ML-r2SCAN predicts that monoclinic Ac2Se3 (C2/m, no. 12) has an ε∞ (r2SCAN) of 6.15.
ML-r2SCAN predicts that tetragonal Sr2GaTaO6 (strontium gallium tantalate) (P4/mcc, no. 124) has an optical dielectric constant of 4.23.
ML-HSE06 gives Zr3Ta2Bi4O18 (P21) an optical dielectric constant of 5.27.
ML-r2SCAN predicts that BeCaCoS3 (Pmc21) has an optical dielectric constant of 6.29.
ML-HSE06 gives monoclinic Y2Be3B6O15 (Cc, no. 9) an optical dielectric constant of 3.04.
ML-r2SCAN predicts that rhombohedral Ca2YSbO6 (R-3, no. 148) has an optical dielectric constant of 3.65.
ML-HSE06 predicts that monoclinic LuY15O24 (C2, no. 5) has an optical dielectric constant of 3.55.
ML-HSE06 gives triclinic ordered WSe1.5S0.5 (P-1, no. 2) an optical dielectric constant of 11.2.
ML-HSE06, on the structure from r2SCAN+U gives monoclinic LaTiSi2O7 (C2, no. 5) an optical dielectric constant of 3.33.
ML-HSE06 predicts that monoclinic CdAl12Sn5O24 (Pm, no. 6) has an optical dielectric constant of 3.32.
ML-HSE06 gives rhombohedral Co2GeF8 (R-3c, no. 167) an optical dielectric constant of 2.25.
ML-r2SCANh predicts that triclinic Rb2ZrSi2Sb4O17 (P1, no. 1) has an optical dielectric constant of 3.10.
ML-HSE06 gives rhombohedral LiNO2 (R3m, no. 160) an optical dielectric constant of 2.38.
ML-r2SCAN gives SrTiGePb2O9 (P212121) an optical dielectric constant of 5.05.
ML-PBEsol+U predicts that monoclinic Hg5CrO6 (C2, no. 5) has an optical dielectric constant of 6.59.
ML-r2SCAN and r2SCAN+rVV10 predicts that orthorhombic C6H12Cl2GeSe2 (Cmc21, no. 36) has an optical dielectric constant of 3.55.
ML-r2SCAN gives hexagonal B3O3N (P63/mmc, no. 194) an ε∞ (r2SCAN) of 2.75.
ML-r2SCAN predicts that LaYO3 (R3c) has an ε∞ (r2SCAN) of 4.15.
ML-r2SCAN gives hexagonal NaSm3SiS7 (P63, no. 173) an ε∞ (r2SCAN) of 6.26.
ML-r2SCAN gives monoclinic Tl2GeO5 (C2/c, no. 15) an ε∞ (r2SCAN) of 5.58.
ML-r2SCAN gives Sr4Lu6O13 (Iba2) an ε∞ (r2SCAN) of 3.69.
ML-r2SCAN gives PrWN3 (Ama2) an ε∞ (r2SCAN) of 8.2.
ML-r2SCAN gives tetragonal K2MgTiS4 (I-4, no. 82) an optical dielectric constant of 4.01.
ML-r2SCAN predicts that orthorhombic La4Cu6W5O24 (Pna21, no. 33) has an ε∞ (r2SCAN) of 5.88.